Predictions of a model fitted to DFT for materials that may not exist (not first-principles results):

1. C<sub>15</sub>H<sub>7</sub>IO<sub>3</sub>Cd (No. 2): ML-r²SCAN+rVV10 shifted to the HSE06 gap efficiency of an ideal solar cell 0.5 μm thick by direct absorption 2.7 %
2. Ba<sub>3</sub>Lu<sub>4</sub>Hf<sub>2</sub>Zr<sub>9</sub>O<sub>31</sub> (No. 2): ML-r²SCAN shifted to the HSE06 gap efficiency of an ideal solar cell 0.5 μm thick by direct absorption 0.0 %
3. GaSiAsTe (No. 156): ML-r²SCAN+rVV10 shifted to the HSE06 gap efficiency of an ideal solar cell 0.5 μm thick by direct absorption 10.9 %
4. (SF6)(F2) (C2/m): ML-r²SCAN+rVV10 shifted to the HSE06 gap efficiency of an ideal solar cell 0.5 μm thick by direct absorption 0.1 %
5. C<sub>21</sub>H<sub>24</sub>O<sub>8</sub>Se<sub>2</sub> (No. 166): ML-r²SCAN+rVV10 shifted to the HSE06 gap efficiency of an ideal solar cell 0.5 μm thick by direct absorption 0.0 %
6. Ag3CaP7 (P21/m): ML-r²SCAN shifted to the HSE06 gap efficiency of an ideal solar cell 0.5 μm thick by direct absorption 18.9 %
7. barium dysprosium cobalt oxide BaDyCo<sub>4</sub>O<sub>7</sub> (No. 36): ML-r²SCAN+U shifted to the HSE06 gap efficiency of an ideal solar cell 0.5 μm thick by direct absorption 18.1 %
8. Sr3CuTa2O9 (C2/m): ML-r²SCAN shifted to the HSE06 gap efficiency of an ideal solar cell 0.5 μm thick by direct absorption 0.1 %
9. MoGe<sub>3</sub>O<sub>9</sub> (No. 201): ML-r²SCAN shifted to the HSE06 gap efficiency of an ideal solar cell 0.5 μm thick by direct absorption 0.0 %
10. bismuth manganese scandium oxide BiMnScO<sub>6</sub> (No. 163): ML-r²SCAN+U shifted to the HSE06 gap efficiency of an ideal solar cell 0.5 μm thick by direct absorption 5.1 %
11. Y17W3O33 (P1): ML-r²SCAN+U shifted to the HSE06 gap efficiency of an ideal solar cell 0.5 μm thick by direct absorption 8.6 %
12. Rb<sub>2</sub>AsH (No. 63): ML-r²SCAN+rVV10 shifted to the HSE06 gap efficiency of an ideal solar cell 0.5 μm thick by direct absorption 20.8 %